Surrogate-model predictions

Within ML-predicted HSE06, the -2 state of Te_int in HfO2 (monoclinic) is found to have a rate-limiting migration barrier of 2.05 eV.